ML estimates for materials that may not exist

Calculations on amorphous SiO2/HfO2 with a mixed-oxide dipole layer (50% Gd, 50% Yb) with ML-r²SCAN (remark: a learned potential made the glass; this method failed a lab check; the HfO2 is largely crystalline) yield a Vth shift of -0.374 V.
Calculations on amorphous SiO2/HfO2 with a mixed-oxide dipole layer (50% Tb, 50% Nd) with ML-r²SCAN (remark: a learned potential made the glass; this method failed a lab check; the HfO2 is largely crystalline) yield a Vth shift of -0.508 V.
With ML-r²SCAN, we obtain for amorphous SiO2/HfO2 with a mixed-oxide dipole layer (75% Na, 25% Ga) (remark: a learned potential made the glass; this method failed a lab check; the HfO2 is largely crystalline) a Vth shift of -1.212 V.
Calculations on amorphous SiO2/HfO2 with a mixed-oxide dipole layer (75% Zr, 25% Bi) with ML-r²SCAN (remark: a learned potential made the glass; this method failed a lab check; the HfO2 is largely crystalline) yield a Vth shift of -0.282 V.
With ML-r²SCAN, we obtain for amorphous SiO2/HfO2 with a mixed-oxide dipole layer (75% La, 25% Eu) (remark: a learned potential made the glass; this method failed a lab check; the HfO2 is largely crystalline) a Vth shift of -0.597 V.
Calculations on amorphous SiO2/HfO2 with a mixed-oxide dipole layer (75% Ca, 25% Lu) with ML-r²SCAN (remark: a learned potential made the glass; this method failed a lab check; the HfO2 is largely crystalline) yield a Vth shift of -0.737 V.
With ML-r²SCAN, we obtain for amorphous SiO2/HfO2 with an oxide layer of 75% W and 25% Te (remark: a learned potential made the glass; this method failed a lab check; the HfO2 is largely crystalline) a Vth shift of -0.541 V.
Calculations on amorphous SiO2/HfO2 with a mixed-oxide dipole layer (50% Ga, 50% Ce, 10.9×10¹⁴ cations/cm²) with ML-r²SCAN (remark: a learned potential made the glass; this method failed a lab check; the HfO2 is largely crystalline) yield a Vth shift of -0.281 V.
With ML-r²SCAN, we obtain for amorphous SiO2/HfO2 with an oxide layer of 75% Tl and 25% Pr (remark: a learned potential made the glass; this method failed a lab check; the HfO2 is largely crystalline) a Vth shift of -1.046 V.
With ML-r²SCAN, we obtain for amorphous SiO2/HfO2 with an oxide layer of 75% Be and 25% Sm (remark: a learned potential made the glass; this method failed a lab check; the HfO2 is largely crystalline) a Vth shift of -0.114 V.
Calculations on amorphous SiO2/HfO2 with a mixed-oxide dipole layer (75% Lu, 25% U) with ML-r²SCAN (remark: a learned potential made the glass; this method failed a lab check; the HfO2 is largely crystalline) yield a Vth shift of -0.138 V.
With ML-r²SCAN, we obtain for amorphous SiO2/HfO2 with a mixed-oxide dipole layer (75% Nd, 25% Ga) (remark: a learned potential made the glass; this method failed a lab check; the HfO2 is largely crystalline) a Vth shift of -0.461 V.
Calculations on amorphous SiO2/HfO2 with a dipole layer of Sm oxide with ML-r²SCAN (remark: a learned potential made the glass; this method failed a lab check; the HfO2 is largely crystalline) yield a Vth shift of -0.492 V.
With ML-r²SCAN, we obtain for amorphous SiO2/HfO2 with a dipole layer of Ce oxide (remark: a learned potential made the glass; this method failed a lab check; the HfO2 is largely crystalline) a Vth shift of -0.486 V.
With ML-r²SCAN, we obtain for amorphous SiO2/HfO2 with a mixed-oxide dipole layer (50% Pa, 50% Yb, 3.6×10¹⁴ cations/cm²) (remark: a learned potential made the glass; this method failed a lab check; the HfO2 is largely crystalline) a Vth shift of -0.114 V.
With ML-r²SCAN, we obtain for amorphous SiO2/HfO2 with a mixed-oxide dipole layer (75% Sn, 25% Pb) (remark: a learned potential made the glass; this method failed a lab check; the HfO2 is largely crystalline) a Vth shift of -0.276 V.
Calculations on amorphous SiO2/HfO2 with a mixed-oxide dipole layer (50% Na, 50% Ga) with ML-r²SCAN (remark: a learned potential made the glass; this method failed a lab check; the HfO2 is largely crystalline) yield a Vth shift of -0.862 V.
Calculations on amorphous SiO2/HfO2 with a mixed-oxide dipole layer (50% Ga, 50% Mo) with ML-r²SCAN (remark: a learned potential made the glass; this method failed a lab check; the HfO2 is largely crystalline) yield a Vth shift of -0.018 V.
With ML-r²SCAN, we obtain for amorphous SiO2/HfO2 with a mixed-oxide dipole layer (50% P, 50% Sc) (remark: a learned potential made the glass; this method failed a lab check; the HfO2 is largely crystalline) a Vth shift of -0.279 V.
Calculations on amorphous SiO2/HfO2 with an oxide layer of Rb with ML-r²SCAN (remark: a learned potential made the glass; this method failed a lab check; the HfO2 is largely crystalline) yield a Vth shift of -2.192 V.
With ML-r²SCAN, we obtain for amorphous SiO2/HfO2 with an oxide layer of 75% Po and 25% Ta (remark: a learned potential made the glass; this method failed a lab check; the HfO2 is largely crystalline) a Vth shift of -0.865 V.
Calculations on amorphous SiO2/HfO2 with an oxide layer of 50% Sn and 50% In, at 10.9×10¹⁴ cations/cm² with ML-r²SCAN (remark: a learned potential made the glass; this method failed a lab check; the HfO2 is largely crystalline) yield a Vth shift of -0.082 V.
Calculations on amorphous SiO2/HfO2 with an oxide layer of 75% Ag and 25% U with ML-r²SCAN (remark: a learned potential made the glass; this method failed a lab check; the HfO2 is largely crystalline) yield a Vth shift of -0.714 V.